- P-31m Ta2N(10-10) on P63/mmc Dy(0001): ML-r2SCAN+rVV10 (remark: this method failed a lab check) ideal work of separation 3.70 J/m²
- Pb(001)/rock salt-structured MgO(001) interface: ML-r2SCAN+rVV10 with HSE06 band edges n-type SBH 3.88 eV
- monolayer h-BN on TiSe2: ML-r2SCAN+rVV10 energy per unit area to separate the interface into unrelaxed slabs 0.26 J/m²
- PbSi26C27 (F-43m), (310) surface: ML-r2SCAN meta-GGA ionization potential 5.16 eV